Machine-learning estimates, not calculations

NdHg(100)/TaS₂(0001) interface by ML-estimated r2SCAN+rVV10 => work of separation per unit area 2.51 J/m^2
Zr₅Si₃(0001)/Zn₃Mo₂O₉(001) interface by ML-estimated r2SCAN+rVV10 (remark: this method failed a lab check: work of separation) => work of separation per unit area 3.3 J/m^2
Ga(010)/Pd₂Si(0001) by ML-estimated r2SCAN+rVV10 (remark: this method has passed no lab check, and failed one on pairs that react) => interface separation energy 2.48 J/m^2
Pb(001)/Sn-terminated CaSnO₃(010) by ML-estimated r2SCAN+rVV10 (remark: this method failed a lab check: a work of adhesion's change between two substrates) => interface separation energy 0.83 J/m^2
Cu₃Au(100)/SnO(001) interface by ML-estimated r2SCAN+rVV10 (remark: this method failed a lab check: work of separation) => work of separation per unit area 1.42 J/m^2
YB₆(111)/TiAl(101) interface by ML-estimated r2SCAN+rVV10 => work of separation per unit area 3.89 J/m^2
IrGe(011)/MgF₂(110) interface by ML-estimated r2SCAN+rVV10 (remark: this method failed a lab check: work of separation) => work of separation per unit area 0.45 J/m^2
CuZn(110)/SrVO₃(110) by ML-estimated r2SCAN+rVV10 (remark: this method has passed no lab check, and failed one on pairs that react) => interface separation energy 0.91 J/m^2
I4/mcm CuAl2(101) on Fm-3m Ir(100) by ML-estimated r2SCAN+rVV10 => work of separation per unit area 5.25 J/m^2
YMg(100)/MgCl₂(0001) interface by ML-estimated r2SCAN+rVV10 (remark: this method failed a lab check: work of separation) => work of separation per unit area 0.28 J/m^2
Mg₂Ge(110)/Ag₂MoO₄(110) interface by ML-estimated r2SCAN+rVV10 => work of separation per unit area 1.99 J/m^2
FeRh(111)/RbLaS₂(0001) interface by ML-estimated r2SCAN+rVV10 (remark: this method failed a lab check: work of separation) => work of separation per unit area 0.35 J/m^2
P213 FeSi(100) on P4/nmm LaOBr(001) by ML-estimated r2SCAN+rVV10 => work of separation per unit area 0.4 J/m^2
Ni₃Si(111)/Fe(100) interface by ML-estimated r2SCAN+rVV10 => work of separation per unit area 4.21 J/m^2
ZrB₁₂(110)/LiZn(110) interface by ML-estimated r2SCAN+rVV10 => work of separation per unit area 2.95 J/m^2
Mo₂C(101)/Ba₃V₂O₈(011̄5) interface by ML-estimated r2SCAN+rVV10 (remark: this method failed a lab check: work of separation) => work of separation per unit area 1.59 J/m^2